Rough figures, taken from calculations and perturbed at random

With approximate DFT-HSE06, we obtain for the Ca_Al–C_Al pair in alpha-Al2O3 (space group R-3c, #167) a transition level above valence band (+1/0) of 0.65 eV.
Calculations on Mg on Zr's site next to N on O's site in monoclinic ZrO2 (space group P21/c) with approximate DFT-HSE06 yield a binding energy (positive if they attract) (between neutral defects) of 2.6 eV.
Calculations on the Mg_Hf–Al_Zr pair in monoclinic HfZrO4 (space group Pc, #7) (an ordered alloy) with approximate DFT-HSE06 (remark: the host may rearrange around Al_Zr–Mg_Hf(0); Al_Zr–Mg_Hf can rearrange into a lower defect; the host may rearrange around Mg_Hf(0)) yield a binding energy (positive if they attract) (between neutral defects) of 1.16 eV.
With approximate DFT-HSE06, we obtain for the O_i–Be_Si pair in 4H-SiC (remark: Be_Si–O_i can rearrange into a lower defect) a binding energy (positive if they attract) (Be_Si(-1) + O_i(0) → Be_Si–O_i(-1)) of 1.31 eV.
With approximate DFT-HSE06, we obtain for the Va_Zn–Cu_Zn pair in wurtzite ZnO a binding energy (positive if they attract) (Cu_Zn(0) + v_Zn(0) → Cu_Zn–v_Zn(0)) of 0.55 eV.
Calculations on Na_i migration in monoclinic HfO2 (space group P21/c, #14) (monoclinic, q=+1) with approximate DFT-r2SCAN yield a migration barrier (within the (-1 0 2) plane) of 3.03 eV.
With approximate DFT-HSE06, we obtain for the H_i–Cl_Se pair in sphalerite ZnSe (remark: Cl_Se–H_i(+2) is lower with its parts further apart) a binding energy (positive if they attract) (Fermi level at the valence band's top) of -0.77 eV.
With approximate DFT-r2SCAN, we obtain for Hf_i migration in cubic Y3Al5O12 (space group Ia-3d, #230) (garnet, q=+4) (remark: r2SCAN's barrier changed by -0.31 eV from the smaller supercell to the larger, so it may not be converged in the cell's size; In r2SCAN a form with the displaced host atom further from the guest, or the host further rearranged, lies up to 0.2 eV below the lowest compact form) a migration barrier (in all three dimensions) of 2.85 eV.
With approximate DFT-HSE06, we obtain for the Zn_Ga–Zn_Ga pair in β-Ga2O3 a binding energy (positive if they attract) (Zn_Ga(-1) + Zn_Ga(0) → Zn_Ga–Zn_Ga(-1)) of 0.24 eV.
With approximate DFT-HSE06, we obtain for the Zr_Si–C_O pair in alpha-quartz SiO2 (space group P3221, #154) a binding energy (positive if they attract) (between neutral defects) of -0.81 eV.
With approximate DFT-HSE06, we obtain for the Va_Ga–Sn_In pair in CuAu-I ordered InGaAs2 (space group P-4m2, #115) (an ordered alloy) (remark: Sn_In–v_Ga can rearrange into a lower defect) a transition level above valence band (-1/-2) of 0.77 eV.
With approximate DFT-HSE06, we obtain for La on Ca's site next to O on F's site in CaF2 (space group Fm-3m) (remark: the host may rearrange around La_Ca–O_F(-2); the host may rearrange around La_Ca(-1)) a binding energy (positive if they attract) (La_Ca(-1) + O_F(-1) → La_Ca–O_F(-2)) of -0.03 eV.
With approximate DFT-HSE06, we obtain for the Cd_Ga–Al_Ga pair in wurtzite GaN a binding energy (positive if they attract) (Al_Ga(0) + Cd_Ga(-1) → Al_Ga–Cd_Ga(-1)) of 0.21 eV.
With approximate DFT-HSE06, we obtain for the Va_N–C_N pair in zinc-blende BN (remark: C_N–v_N can rearrange into a lower defect) a transition level above valence band (+2/+1) of 0.94 eV.
With approximate DFT-HSE06, we obtain for In_i migration in cubic Y2O3 (space group Ia-3, #206) (bixbyite, q=+3) a migration barrier (in all three dimensions) of 1.37 eV.
Calculations on the H_i–N_P pair in ZB InP with approximate DFT-HSE06 yield a transition level above valence band (+1/0) of 1.34 eV.
With approximate DFT-r2SCAN, we obtain for Au migration by the interstitial mechanism in TiO2 (space group I41/amd) (anatase, charge +3) a migration barrier (in all three dimensions) of 1.57 eV.
Calculations on the Nb_Mo–F_S pair in 2H-MoS2 (space group P63/mmc, #194) with approximate DFT-HSE06 yield a binding energy (positive if they attract) (Fermi level at the valence band's top) of 0.7 eV.
With approximate DFT-HSE06, we obtain for the Zr_Al–S_N pair in wurtzite AlN (space group P63mc, #186) a binding energy (positive if they attract) (S_N(+1) + Zr_Al(0) → S_N–Zr_Al(+1)) of 0.42 eV.
With approximate DFT-HSE06, we obtain for the Sn_Si–S_Si pair in diamond cubic Si a binding energy (positive if they attract) (S_Si(0) + Sn_Si(0) → S_Si–Sn_Si(0)) of 0.3 eV.
Calculations on the O_i–Ti_In pair in bixbyite In2O3 with approximate DFT-HSE06 yield a binding energy (positive if they attract) (Ti_In(+1) + O_i(0) → Ti_In–O_i(+1)) of 0.84 eV.
Calculations on the Li_Zn–Al_Zn pair in monoclinic InGaZnO4 (space group P2/m, #10) (an ordered alloy) with approximate DFT-HSE06 yield a transition level above valence band (+1/0) of 0.23 eV.
With approximate DFT-HSE06, we obtain for the Sb_Ge–Sb_Ge pair in Ge-I a binding energy (positive if they attract) (Fermi level at mid-gap) of -0.45 eV.
With approximate DFT-HSE06, we obtain for Si on Hf's site next to a vacancy of Hf in HfSiO4 (space group I41/amd) (remark: the host may rearrange around Si_Hf–v_Hf(+2); the host may rearrange around v_Hf(+2)) a binding energy (positive if they attract) (Si_Hf(0) + v_Hf(+2) → Si_Hf–v_Hf(+2)) of 1.35 eV.